Estimated by a model fitted to DFT

Hf3Si2(100)/MnPt(110) by surrogate r2SCAN+rVV10 -> work of separation 3.8 J m⁻²
P42/mnm MoO2(100) on R-3 Pd20Te7(11-20) by surrogate r2SCAN+rVV10 -> work of separation 0.9 J m⁻²
LaPb3(100)/MgCN2(01-12) by surrogate r2SCAN+rVV10 (remark: this method failed a lab check: work of separation) -> work of separation 0.8 J m⁻²
Ti3Al(0001)/InF3(01-12) by surrogate r2SCAN+rVV10 (remark: this method failed a lab check: work of separation) -> work of separation 2.8 J m⁻²
Ni3Sn4(001)/HfS3(001) by surrogate r2SCAN+rVV10 (remark: this method failed a lab check: work of separation) -> work of separation 0.7 J m⁻²
CoSi2(111)/NiF2(110) by surrogate r2SCAN+rVV10 (remark: this method failed a lab check: work of separation) -> work of separation 1 J m⁻²
TiN(100)/FeP2(101) by surrogate r2SCAN+rVV10 (remark: this method failed a lab check: work of separation) -> work of separation 1.7 J m⁻²
Fm-3m Pt(100) on P63mc KSnAs(10-10) by surrogate r2SCAN+rVV10 (remark: this method failed a lab check: work of separation) -> work of separation 2.3 J m⁻²
Ta(110) on TaB(111) (CrB structure) by surrogate r2SCAN+rVV10 (remark: this method has passed no lab check, and failed one on pairs that react) -> work of separation 5.2 J m⁻²
Pnma IrGe(011) on P212121 BaGeO3(001) by surrogate r2SCAN+rVV10 (remark: this method failed a lab check: work of separation) -> work of separation 1.1 J m⁻²
YPt2(100)/Rh(110) by surrogate r2SCAN+rVV10 -> work of separation 4.3 J m⁻²
WSi2(101)/YRh2(110) by surrogate r2SCAN+rVV10 -> work of separation 4.1 J m⁻²
P63/mmc Er(0001) on I41/amd Mo2N(001) by surrogate r2SCAN+rVV10 -> work of separation 3.5 J m⁻²
V2AlC(0001)/Ta2O5(100) by surrogate r2SCAN+rVV10 (remark: this method failed a lab check: work of separation) -> work of separation 2.7 J m⁻²
Fm-3m GdSb(100) on I41/amd YSi2(001) by surrogate r2SCAN+rVV10 -> work of separation 1.4 J m⁻²
PtSn2(111)/ScAlN2(010) [wurtzite (10-10)] by surrogate r2SCAN+rVV10 (remark: this method failed a lab check: work of separation) -> work of separation 1.3 J m⁻²